Estimates, from a fitted model

# ML-estimated electron effective mass [m₀]; ML-estimated fundamental gap [electronvolts]; ML-estimated average atomic volume [Å³]; ML-estimated electronic dielectric constant; ML-estimated bulk modulus B [GPa]
HgFe2Se4 = 1.09 0.55 23.0 10.2 33.7
AgY5Se8 (Pc) = 0.82 1.8 24.8 7.1 63
Cd1.45In1.1Sn0.4275Ir0.0225O4 = 0.192 2.8 12.85 4.22 161